Neural-network predictions for real and hypothetical materials (not calculations)

Calculations on the (110) surface of Ti2SnS6 [P42/mnm] with ML-BEEF-vdW, on RPBE's structures yield an adsorption energy of H by BEEF-vdW of -0.37 eV. Calculations on a Ca2Ni5Fe5(001) slab [Pmmm] with ML-RPBE yield an adsorption energy of H by RPBE of -0.61 eV. Calculations on a Mg3Be4CO2N2(0001) slab [R-3m] with an ML model of the study of adsorption in HSE06+D4 (starting from r²SCAN's structures) yield an adsorption energy of NH3 by HSE06+D4 of -1.15 eV. With ML-r2SCAN, we obtain for the (100) surface of C13H20O2 [Cc] an adsorption energy of F by r2SCAN of 0.30 eV.